Machine-learning estimates, not calculations

Crystal  Theory  Remark  Result
cubic TiW(100) [bcc (100)]/L12 TmIn<sub>3</sub>(110) stack  ML-r²SCAN+rVV10  -  work of separation (WoS) 2.8 J/m²
C2/m Nb6C5(11-1) on F-43m ZnTe(110)  ML-r²SCAN+rVV10  this method failed a lab check: work of separation  work of separation (WoS) 1.67 J/m²
bct In(101)/rhombohedral As(0001) stack  ML-r²SCAN+rVV10  -  work of separation (WoS) 0.49 J/m²
Te (10-10) on top of LiCoO2 (0001)  ML-r²SCAN+rVV10  -  work of separation (WoS) 0.49 J/m²
face-centered cubic Th(100)/cubic HfPdSn(100) stack  ML-r²SCAN+rVV10  this method failed a lab check: work of separation  work of separation (WoS) 2.57 J/m²
cubic ThN(111)/face-centered cubic Al(111) stack  ML-r²SCAN+rVV10  -  work of separation (WoS) 2.98 J/m²
Na(110)/Sr-terminated SrMoO<sub>3</sub>(001) interface  ML-r²SCAN+rVV10  this method has passed no lab check, and failed one on pairs that react  interfacial cleavage energy 0.55 J/m²
Fm-3m Ca(111) on Cmcm BaCu4S3(010)  ML-r²SCAN+rVV10  this method failed a lab check: work of separation  work of separation (WoS) 1.82 J/m²
tetragonal InGaSb<sub>2</sub>(100) [zincblende (110)]/monoclinic ZrSe<sub>3</sub>(001) stack  ML-r²SCAN+rVV10  -  work of separation (WoS) 0.25 J/m²
Im-3m Nb(100) on Fm-3m Al(111)  ML-r²SCAN+rVV10  -  work of separation (WoS) 3.7 J/m²
tetragonal YPO<sub>4</sub>(100)/orthorhombic KAuO<sub>2</sub>(001) stack  ML-r²SCAN+rVV10  -  work of separation (WoS) 0.32 J/m²
body-centered cubic Nb(111)/tetragonal Ga<sub>2</sub>AsP(001) [zincblende (100)] stack  ML-r²SCAN+rVV10  this method failed a lab check: work of separation  work of separation (WoS) 3.69 J/m²
hexagonal Ti<sub>3</sub>Se<sub>4</sub>(10-10)/cubic RuAl(111) stack  ML-r²SCAN+rVV10  -  work of separation (WoS) 3.33 J/m²
rhombohedral PdCoO<sub>2</sub>(01-15)/K2NiF4-type Ba<sub>2</sub>ZrS<sub>4</sub>(001) stack  ML-r²SCAN+rVV10  this method failed a lab check: work of separation  work of separation (WoS) 1.39 J/m²
orthorhombic MoGe<sub>2</sub>(001)/monoclinic Ni<sub>3</sub>Sn<sub>4</sub>(20-1) stack  ML-r²SCAN+rVV10  -  work of separation (WoS) 2.51 J/m²
rhombohedral Sb<sub>2</sub>TeSe<sub>2</sub>(0001)/B1 MgO(100) stack  ML-r²SCAN+rVV10  -  work of separation (WoS) 0.32 J/m²
monoclinic MoO<sub>2</sub>(100)/rhombohedral Ti<sub>2</sub>O<sub>3</sub>(01-12) stack  ML-r²SCAN+rVV10  -  work of separation (WoS) 3.46 J/m²
cubic VH<sub>2</sub>(111)/corundum-type Cr<sub>2</sub>O<sub>3</sub>(0001) stack  ML-r²SCAN+rVV10  this method failed a lab check: work of separation  work of separation (WoS) 1.89 J/m²
hexagonal Re(0001)/cubic GeTe(111) stack  ML-r²SCAN+rVV10  this method failed a lab check: work of separation  work of separation (WoS) 2.37 J/m²
cubic TbHg(110)/MgCu2-type NdPt<sub>2</sub>(100) stack  ML-r²SCAN+rVV10  -  work of separation (WoS) 2.91 J/m²
Ir(001) on S-ended Ti2SC(0001) (211 MAX structure)  ML-r²SCAN+rVV10  this method has passed no lab check, and failed one on pairs that react  interfacial cleavage energy 2.7 J/m²
Pm-3m NbIr3(100) on P-3m1 Ta2C(0001)  ML-r²SCAN+rVV10  -  work of separation (WoS) 6.98 J/m²
trigonal Ti<sub>2</sub>O(0001)/tetragonal TiGa<sub>3</sub>(112) stack  ML-r²SCAN+rVV10  -  work of separation (WoS) 3.72 J/m²
Fddd TiSi2(111) on Pm-3m LaMg(110)  ML-r²SCAN+rVV10  -  work of separation (WoS) 2.46 J/m²